A fitted model's guesses for possibly hypothetical materials (not first-principles results):

Formula, Functional, Interface dipole Δ [eV]
Pm-3m CoAl(110) on top of C2/m AlNbO4(001), ML-r2SCAN+rVV10, 0.95
"F-43m InP(111)A on top of Fm-3m Li2O(111), coincidence cell 2", ML-r2SCAN+rVV10, 1.90
Pnma SrY2O4(001) on top of P-4m2 Si3Ge(112) [diamond structure (110)], ML-r2SCAN+rVV10, -2.34
Fm-3m RbH(100) on Fm-3m SrS(100), ML-r2SCAN+rVV10, -1.42
R-3m TlErS2(0001) on top of I-42d CuInS2(101), ML-r2SCAN+rVV10, -0.95
Pm-3m ScPt3(110) on P21/c XeF4(10-2), ML-r2SCAN+rVV10, -2.38
Fdd2 PdF4(010) on top of P4mm PbTiO3(100), ML-r2SCAN+rVV10, 3.72
P-3m1 CaO2H2(0001) on I-42m Ag2ZnSnS4(001), ML-r2SCAN+rVV10, -1.55
P6/mmm TaB2(10-11) on top of P2/c LuTaO4(010), ML-r2SCAN+rVV10, 0.46
Pm-3m PbTiO3(110) on top of Pnma GeSe(100), ML-r2SCAN+rVV10, -0.52
I4/mmm SrGa4(103) on top of P-4m2 AlInAs2(100) [zincblende (110)], ML-r2SCAN+rVV10, -0.71
P-3m1 TiSe2(0001) on Pnma GeSe(100), ML-r2SCAN+rVV10, 0.64
F-43m ZnS(110) on top of Fm-3m BaTe(100), ML-r2SCAN+rVV10, 1.26
Pm-3m ThRh3(110) on top of Fddd Sc2Se3(001), ML-r2SCAN+rVV10, -0.35
Pm-3m BaZrO3(100) on top of C2/c Li3TaO4(001), ML-r2SCAN+rVV10, -0.76
Fd-3m MgCu2(100) on I222 Ag2BaSnSe4(010), ML-r2SCAN+rVV10, -0.73
Im-3m Na(110) on top of I41/amd Mg2SbF(001), ML-r2SCAN+rVV10, 0.09
Pmn21 Cu2MgSiS4(010) on F-43m CuBr(110), ML-r2SCAN+rVV10, -0.22
Pm-3m ZrRu(110) on top of C2/c Ta2O5(100), ML-r2SCAN+rVV10, -0.42
"Pm-3m PrCd(110) on P63mc AlN(10-10), fit 2", ML-r2SCAN+rVV10, -0.27
I-42d CdSnP2(110) on top of P63/mmc MoSe2(0001), ML-r2SCAN+rVV10, 0.07
I41/a ZrGeO4(001) on top of I-42d CuGaS2(110), ML-r2SCAN+rVV10, -0.50
Fm-3m CaSe(100) on top of Fm-3m KI(100), ML-r2SCAN+rVV10, 0.39
Cc Cu2SiSe3(010) on top of F-43m BeS(110), ML-r2SCAN+rVV10, 0.32
R-3m KYS2(10-14) on P3121 B2O3(01-11), ML-r2SCAN+rVV10, -0.84
P-3m1 AgScSe2(10-10) on top of I222 Ag2BaSnS4(100), ML-r2SCAN+rVV10, 0.32
P-4m2 AlInP2(112) [zincblende (110)] on top of Pm-3m CsCl(110), ML-r2SCAN+rVV10, 2.07
Cmcm Nb2B3(010) on top of Pnma SrSnO3(001), ML-r2SCAN+rVV10, 0.15
P3121 Te(10-10) on P-3m1 MgAl2C2(0001), ML-r2SCAN+rVV10, 0.68
C2/m NbAs2(001) on top of R-3 CaPdF6(01-12), ML-r2SCAN+rVV10, -2.82
Pnma LaBO3(101) on top of P63/m Si3N4(10-10), ML-r2SCAN+rVV10, -2.87
Fm-3m SrSe(100) on Ama2 Sr2GeSe4(100), ML-r2SCAN+rVV10, 0.25